LaZrNbO6 (P312, #149) by ML-PBE0 (remark: without LO-TO splitting) -> highest phonon wavenumber at q = 0 (without LO–TO splitting) 724 1/cm
TlTaF6 (P-1, #2) by ML-r2SCAN (remark: without LO-TO splitting) -> highest phonon wavenumber at q = 0 (without LO–TO splitting) 682 1/cm
NbRuAs (F-43m, #216) by ML-r2SCAN (remark: without LO-TO splitting) -> highest phonon wavenumber at q = 0 (without LO–TO splitting) 241 1/cm
RbAgPtF6 (P312, #149) by ML-r2SCAN (remark: without LO-TO splitting) -> highest phonon wavenumber at q = 0 (without LO–TO splitting) 554 1/cm